These calculated values have been blurred a little, so none is exact

c-Si, Sb_Si-Si_i complex
functional: approximate HSE06
remark: Sb_Si–Si_i(+1) is lower with its parts further apart
ε(+2/+1) referenced to the valence band edge: 0.29 eV

BN [F-43m], vacancy-mediated magnesium diffusion, zinc-blende, on B's site, paired with a vacancy of B, charge -4
functional: approximate HSE06
remark: The guest and the vacancy have formal charges of one sign, so they may repel, and be kept together only by the definition
migration barrier (in all three dimensions): 3.13 eV

sphalerite-type CdTe, Cl substituting for Te next to a Cd vacancy
functional: approximate HSE06
ε(+1/-1) above the valence band maximum: -0.01 eV

wurtzite GaN, single Fe atom replacing Ga next to P on the N sublattice
functional: approximate HSE06
binding energy at E_F = the conduction band's bottom: 0.6 eV

HfZrO4 [Pc], Al on Hf's site, an ordered alloy
functional: approximate HSE06
thermodynamic 0/-1 level above the valence band: 1.2 eV

wurtzite AlN [P63mc], vacancy on the N site beside Ga replacing an Al atom
functional: approximate HSE06
defect-pair binding energy for Ga_Al(0) + v_N(+3) → Ga_Al–v_N(+3): 0.66 eV

C-type Sc2O3, V_O-H_i complex
functional: approximate HSE06
remark: the atom fills the vacancy
thermodynamic charge transition level (+1/0) from the valence band: 5.44 eV

Al2O3 [C2/m], Na atom at an interstitial site carrying total charge +1, θ-phase
functional: approximate r2SCAN
migration barrier (along [0 1 0]): 0.17 eV